Estimated by a model fitted to DFT

[surrogate r2SCAN] Al2O3 (C2/m), W migration by the interstitial mechanism, θ-phase, charge +3: migration barrier = 1.78 eV
[ML-HSE06] monoclinic HfO2 (P21/c), interstitial C next to interstitial Cr (remark: shallow levels aren't counted): transition level ε(2-/1-) measured from the VBM = 4.4 eV
[estimated HSE06] 3C-silicon carbide, substitutional phosphorus impurity at the carbon site neighboring a substitutional indium impurity at the carbon site (P_C–In_C): pairing energy ((In_C–P_C)⁰ formed from In_C¹⁻ + P_C¹⁺, positive = bound) = 0.25 eV